BaNiO5Yb2 (Immm) | ML-hybrid DFT (HSE06) | electronic dielectric constant 4.2
O5Se2Ti2Y2 (I4/mmm) | ML-DFT (r2SCAN) | electronic dielectric constant 6.7
KClO4·2H2O (P-1) | ML-r2SCAN and r2SCAN+rVV10 | electronic dielectric constant 2.1
Bi8Ga14O36TeTi (P2) | ML-DFT (r2SCAN) | ion-clamped dielectric constant (r²SCAN) 4.8
C2H2F5N3S (P21/c) | ML-hybrid DFT (HSE06) | electronic dielectric constant 2.2
KY2AgO4 (P-3m1) | ML-DFT (r2SCAN) | ion-clamped dielectric constant (r²SCAN) 3.9
CoMoO6Sr2 (P21/c) | ML-r2SCAN+U and HSE06 | electronic dielectric constant 4.9
BeHg2Mg2Se6Zn (Imm2) | ML-HSEsol | electronic dielectric constant 6.2
HfS5SnSr (C2/m) | ML-hybrid DFT (HSE06) | electronic dielectric constant 6.2
Ag2Al2OS3 (C2) | ML-hybrid DFT (HSE06) | electronic dielectric constant 4.7
Cl4Li2Mg (Cmmm) | ML-hybrid DFT (HSE06) | electronic dielectric constant 2.7
CsF4Sc (Fmmm) | ML-DFT (r2SCAN) | electronic dielectric constant 2.2
C4KLaN8Si (P21212) | ML-DFT (r2SCAN) | electronic dielectric constant 3.0
RbRhH4 (P-1) | ML-hybrid DFT (HSE06) | electronic dielectric constant 3.9
KF (P63/mmc) | ML-DFT (r2SCAN) | ion-clamped dielectric constant (r²SCAN) 1.9
BaO4Zn3 (I4/mcm) | ML-r2SCAN+U and HSE06 | electronic dielectric constant 3.9
GdO12Y7 (I212121) | ML-DFT (r2SCAN) | electronic dielectric constant 3.8
ZnTiO3 (Ima2) | ML-hybrid DFT (HSE06) | electronic dielectric constant 4.7
Ag2Al2Be3MnTe10Zn2 (C2) | ML-DFT (r2SCAN) | ion-clamped dielectric constant (r²SCAN) 7.5
BeP2Si (P21/m) | ML-DFT (r2SCAN) | electronic dielectric constant 9
CaF4LaO4PZn (I-4) | ML-DFT (r2SCAN) | ion-clamped dielectric constant (r²SCAN) 2.8
SrBi2Te3O12 (C2/m) | ML-DFT (r2SCAN) | electronic dielectric constant 4.7
Gd2O6W (P2/c) | ML-hybrid DFT (HSE06) | electronic dielectric constant 4.4
AgAlCo2O4 (I-42m) | ML-hybrid DFT (HSE06) | electronic dielectric constant 4.1